Machine-learning estimates, not calculations

compound  theory  remark  result
GaP (110) with a VIr3 (111) overlayer  ML-r2SCAN+rVV10  this method failed a lab check: work of separation  interface separation energy 2.9 J/m^2
Ca3Ti2O7 (100) with a MgIn2S4 (100) overlayer  ML-r2SCAN+rVV10  -  interface separation energy 0.6 J/m^2
film of Sr (111) on lithiophosphate-structured Li3PO4 (010)  ML-r2SCAN+rVV10  this method failed a lab check: a work of adhesion's change between two substrates  work of interfacial separation per unit area 0.4 J/m^2
CoGe2 (201) with a TaB2 (10-11) overlayer  ML-r2SCAN+rVV10  -  interface separation energy 2.6 J/m^2
SrTiN2 (001) with a KLaO2 (10-14) overlayer  ML-r2SCAN+rVV10  -  interface separation energy 1.5 J/m^2
I4/mmm NbGa3(112) on I4/mcm Fe2B(001)  ML-r2SCAN+rVV10  -  interface separation energy 4.1 J/m^2
Nb3B4 (001) with a TaMoN (001) overlayer  ML-r2SCAN+rVV10  -  interface separation energy 2.6 J/m^2
rhombohedral Al2O3 (01-12) with a PtAl (110) overlayer  ML-r2SCAN+rVV10  this method failed a lab check: work of separation  interface separation energy 1.9 J/m^2
Fm-3m Ir(110) on P4/nmm NdSF(001)  ML-r2SCAN+rVV10  this method failed a lab check: work of separation  interface separation energy 2.2 J/m^2
Zn2PN3 (100) with a TiSb2 (112) overlayer  ML-r2SCAN+rVV10  this method failed a lab check: work of separation  interface separation energy 1.4 J/m^2
Rh2O3 (001) with an Ag2O3 (110) overlayer  ML-r2SCAN+rVV10  -  interface separation energy 1.9 J/m^2
TiB2 (10-12) with an Ir2Si (100) overlayer  ML-r2SCAN+rVV10  -  interface separation energy 5.3 J/m^2
ZnF2 (100) with a Zn (0001) overlayer  ML-r2SCAN+rVV10  this method failed a lab check: work of separation  interface separation energy 0.4 J/m^2
CaI2 (0001) with a cubic GaN (110) overlayer  ML-r2SCAN+rVV10  -  interface separation energy 0.2 J/m^2
NiAl(110) on Mo2N(001) (anti-anatase structure)  ML-r2SCAN+rVV10  this method has passed no lab check, and failed one on pairs that react  work of interfacial separation per unit area 3 J/m^2
P-6m2 ZrTe(11-20) on Im-3m Li(110)  ML-r2SCAN+rVV10  -  interface separation energy 1.2 J/m^2